Predictions of a model fitted to DFT.

Calculations on CrSbTe7Se6 in P-31m, trigonal with ML-HSE06 hybrid DFT yield a predicted VBM–CBM gap of 0.0 eV.

Calculations on a hydrogen interstitial defect (H_i) in ZrF4 in P2_1/c, monoclinic with ML-DD-RSH-CAM (remark: further charges may be stable) yield a donor level (+/0) above Ev of 8.5 eV.

With ML-r2SCAN meta-GGA, we obtain for Co4Br in R-3m, rhombohedral an orientation-averaged linear expansion coefficient α(300 K) of 18 ppm/°C.

Calculations on the (100) surface of Pb4ZrMo3Se12 in I4mm (from the bulk band edges) with ML-HSE06 hybrid DFT yield an IP of 5.0 eV.